Surrogate-model predictions for materials that may not exist (not simulated directly):

When a Cr₃Ga/InGaP₂(001) Schottky junction is calculated with ML-r²SCAN with HSE06 band edges (remark: this method failed a lab check), the E_c − E_F at the interface is 0.80 eV.
When a Ti₂Pd/Ge(001) Schottky junction is calculated with ML-r²SCAN with HSE06 band edges (remark: this method failed a lab check), the E_c − E_F at the interface is 0.45 eV.
When Pt3Te4 on InAs(110) is calculated with ML-r²SCAN with HSE06 band edges (remark: this method failed a lab check), the E_c − E_F at the interface is -0.22 eV.
We ran ML-r²SCAN with HSE06 band edges on a Pd₅B₂/α-Ga₂O₃(0001) Schottky junction (remark: this method failed a lab check) and found that its E_c − E_F at the interface is 1.10 eV.
We ran ML-r²SCAN with HSE06 band edges on a Hf₃Ge₂/AlN(0001) Schottky junction (remark: this method failed a lab check) and found that its E_c − E_F at the interface is 2.05 eV.
We ran ML-r²SCAN with HSE06 band edges on an YSb/AlN(0001̄) Schottky junction (remark: this method failed a lab check) and found that its E_c − E_F at the interface is 2.40 eV.
When a Ca₅Sb₃/3C-SiC(110) Schottky junction is calculated with ML-r²SCAN with HSE06 band edges (remark: this method failed a lab check), the E_c − E_F at the interface is 0.59 eV.
When a Ni₂P/O-terminated diamond(001) Schottky junction is calculated with ML-r²SCAN with HSE06 band edges (remark: this method failed a lab check), the E_c − E_F at the interface is 3.01 eV.
When a FeB₄/β-Ga₂O₃(100) Schottky junction is calculated with ML-r²SCAN with HSE06 band edges (remark: this method failed a lab check), the E_c − E_F at the interface is 0.22 eV.
We ran ML-r²SCAN with HSE06 band edges on an YPt₂/c-BN(001) Schottky junction (remark: this method failed a lab check) and found that its E_c − E_F at the interface is 3.89 eV.
We ran ML-r²SCAN with HSE06 band edges on NbO on Si(001) (remark: this method failed a lab check) and found that its E_c − E_F at the interface is 0.44 eV.
We ran ML-r²SCAN with HSE06 band edges on an Au₃Cu/Ga₂AsSb(110) Schottky junction (remark: this method failed a lab check) and found that its E_c − E_F at the interface is 0.25 eV.
When a V₂Ga₅/Si(001) Schottky junction is calculated with ML-r²SCAN with HSE06 band edges (remark: this method failed a lab check), the E_c − E_F at the interface is 0.50 eV.
We ran ML-r²SCAN with HSE06 band edges on V3Si on diamond(001) (remark: this method failed a lab check) and found that its E_c − E_F at the interface is 3.73 eV.
When a VNi₂Ga/diamond(111) Schottky junction is calculated with ML-r²SCAN with HSE06 band edges (remark: this method failed a lab check), the E_c − E_F at the interface is 4.08 eV.
We ran ML-r²SCAN with HSE06 band edges on an AuCu₃/β-Ga₂O₃(2̄01) Schottky junction (remark: this method failed a lab check) and found that its E_c − E_F at the interface is 1.06 eV.